Estimates for ideal, clean interfaces

{"compound": "fcc Rh (110)/hexagonal GaN (11-20) interface", "method": "estimated r²SCAN+rVV10", "remark": "this method failed a lab check: work of separation", "work of separation [J/m²]": 2.61}
{"compound": "cubic ZrB12 (111)/orthorhombic BaCO3 (100) interface", "method": "estimated r²SCAN+rVV10", "remark": "this method failed a lab check: work of separation", "work of separation [J/m²]": 0.94}
{"compound": "P4/nmm LaSF(001) on I-42m Cu2CdGeSe4(001)", "method": "estimated r²SCAN+rVV10", "work of separation [J/m²]": 0.8}
{"compound": "I4/mcm Ir3Si(101) on P63/mmc Hf(10-10)", "method": "estimated r²SCAN+rVV10", "work of separation [J/m²]": 5.56}
{"compound": "F-43m ZnTe(100) on R-3m TlBiS2(10-14)", "method": "estimated r²SCAN+rVV10", "work of separation [J/m²]": 0.64}
{"compound": "orthorhombic ZrSi (001)/NaTl-type LiGa (111) interface", "method": "estimated r²SCAN+rVV10", "work of separation [J/m²]": 1.48}
{"compound": "rhombohedral ZnTiO3 (10-14)/cubic C (100) interface", "method": "estimated r²SCAN+rVV10", "work of separation [J/m²]": 1.83}
{"compound": "Y (0001) on TaN (110) (rock salt structure)", "method": "estimated r²SCAN+rVV10", "remark": "this method has passed no lab check, and failed one on pairs that react", "work of separation [J/m²]": 3.92}